# Approximate values from a learned model for materials that may not exist (not simulated directly)

silver lanthanum titanium oxide (AgLa3Ti4O12) (space group P21, monoclinic), (10-1) surface plane; ML-r²SCAN+rVV10; surface energy 1.41 J/m2
intermetallic CdNi3 (space group Pm-3m, cubic), cadmium–nickel anti-site defect pair, charge: 0; ML-r2SCAN; energy to exchange two nearby atoms 0.29 eV
indium silicide (InSi) (space group Cmc21, orthorhombic); ML-r2SCAN (remark: without LO-TO splitting); top optical phonon 415 cm-1
strontium lutetium oxide (SrLu2O4) (space group Fd-3m, cubic); ML-HSE06; energy of formation -3.41 eV/atom
Br8H6I18Pb3Tl14 (space group R3m, rhombohedral); ML-r²SCAN+rVV10; mean electron mass 0.75 m_e
AuAl2/InAlP2(110) contact; ML-r2SCAN; interface energy 0.88 J/m²
1L GeSe/ZrSiTe; ML-r²SCAN+rVV10 with HSE06 band edges (remark: this method failed a lab check); electron barrier 1.57 eV
Ca2Zn(SbO4)2·2H2O (space group P-1, triclinic), (101) surface plane; ML-r²SCAN+rVV10; surface energy 0.88 J/m2
ZrW2/GaN(000-1) contact; ML-r²SCAN with HSE06 band edges (remark: this method failed a lab check); electron barrier 0.42 eV
La2TiO5(001)/B6P(10-11) stack; ML-r²SCAN+rVV10 (remark: this method failed a lab check); work of separation 1.89 J/m²
RhSb/AlAs(110) contact; ML-r²SCAN with HSE06 band edges (remark: this method failed a lab check); electron barrier 0.98 eV
crystalline TaWN2 on amorphous SiO2; ML-r2SCAN (remark: a learned potential made the glass); unrelaxed work of separation 0.63 J/m²
iridium silicide (Ir7Si) (space group Pm-3, cubic); ML-r2SCAN; shear modulus 174 GPa
In36RuTe18Se17 (space group P3m1); ML-r²SCAN+rVV10; shear modulus 14.3 GPa
strontium oxide (SrO2) (space group P4332, cubic); ML-r2SCAN; estimated band gap 3.66 eV
Na3O6PSr2 (space group C2/m, monoclinic); ML-r2SCAN; hole mass 4.3 m_e
Mg3Ge2S4 (space group C2/c), F on S's site; ML-HSE06 (remark: further charges may be stable); transition level above valence band (+1/0) 0.89 eV
a-MgO–SiO2 (58 mol% MgO, 42 mol% SiO2); ML-r²SCAN+rVV10 (remark: a learned potential made the glass); density 2.83 g/cm³
Co2Ir5Mn4Sn2Zn5 (space group Amm2, orthorhombic), (131) surface plane; ML-r2SCAN; surface energy 1.54 J/m2
Ca3Ga2O6 (space group C2/c); ML-HSE06; electronic permittivity 3.20
Zn2SiON2 (space group I-4m2); ML-r2SCAN; electronic permittivity by r2SCAN 4.48
BiO3Sb (space group P63, hexagonal); ML-HSE06; estimated band gap 3.48 eV
film of ThOTe(001) on Bi2Te2Se(0001); ML-r²SCAN+rVV10 with HSE06 band edges; valence offset (film less substrate) -0.07 eV
Cu2GeHgS3Se (space group Cm, monoclinic), Al substituting for Ge; ML-r²SCAN with HSE06 band edges (remark: further charges may be stable); transition level above valence band (0/-1) 0.02 eV
KNb0.5Sb0.5O3/Ca0.5Pb0.5Sn0.5Ti0.5O3 heterojunction on Ba0.5Pb0.5TiO3(001); an ML model of a dielectric-dependent hybrid with spin–orbit coupling (remark: this method failed a lab check); hole barrier from the first layer into the second -1.42 eV
scheelite-structured BaWO4(001)–W(110) interface; ML-r²SCAN+rVV10 (remark: this method failed a lab check); work of separation 1.29 J/m²
technetium scandium silicide (Tc3Sc4Si) (space group I4/mmm, tetragonal); ML-r2SCAN; estimated band gap 0.00 eV
Sr2PdAu3Mg4 (space group P-4m2); ML-r2SCAN; plasma frequency 4.72 eV
Mg6Sr5Cu (space group P212121); ML-r2SCAN; plasma frequency 2.79 eV
hexagonal MoTe2(0001)/Ba2Nb5O9(001) stack; ML-r²SCAN+rVV10 (remark: this method failed a lab check); work of separation 0.79 J/m²
1L PtTe2/ZrTe2; ML-r²SCAN+rVV10 with HSE06 band edges (remark: this method failed a lab check); electron barrier 0.88 eV
Ir3Zr on amorphous Al2O3; ML-r2SCAN (remark: a learned potential made the glass); unrelaxed work of separation 2.33 J/m²